Estimates, from a fitted model

Columns: ML-estimated band gap [electron-volts]; ML-estimated bulk modulus K [GPa]; ML-estimated thermal conductivity k [W/mK]
InGa₀.₉₄Al₀.₀₆AgS₃.₅: 2.47 47.2 0.9
CdLuAgS3: 2.37 63 1.1
Cs₀.₀₂Tl₀.₉₈Br: 2.81 20.7 0.47
melilite-type Ba₂FeGe₂O₇: 2.88 85 2.0
NaP₂S₆Tb: 2.71 35.4 1.0
Ag₃Sc₃Se₈Si: 1.42 60 0.72
K₀.₉Rb₀.₁Cl: 8.24 17.9 3.2
GdKS₃Zn: 3.56 36.3 1.5
CoCl1.85F0.15 [R-3m]: 3.92 27.8 2.2
AuBr₇Se: 1.96 10.8 0.64
In₀.₀₈Ga₀.₉₂N: 2.97 188 37
Cd0.82Zn0.18O: 2.51 152 4.1
FeLiO₈Se₂: 2.41 49.9 3.2
Mg10Zn6NiSb6O8: 0.87 71 2.3
Y0.1Ca0.9Cl2: 6.87 29.0 1.7
Ag₁₁O₁₆TlV₄: 2.00 68 0.68